Estimates, from a fitted model

Columns: ML-estimated atomic volume [Å³]; ML-estimated highest phonon frequency [cm^-1]
NbH6N3O: 9.25, 3274
AuIr2Br: 18.85, 247
Co3SnC12BrS12: 22.9, 1580
Rb0.98Te1.02I: 43.6, 164
ZrNiN2: 10.44, 658
Br1.8Cl0.2F12Sr7: 17.20, 371
Na2INO3 (P212121, #19): 17.57, 1198
RbHS (Pmc21, #26): 25.5, 2521
Mg3Zn4SiSe9: 23.6, 422
KGdO2: 16.69, 449
Sc2FeTi4Ge2: 17.08, 326
RbNbN2: 19.52, 957
Sr9H8TeF3Cs2O: 22.7, 856
SeCo2Br6: 28.3, 288
H4P2SeN3Cl: 14.23, 2789
Ba2V4(SO6)3: 13.13, 1203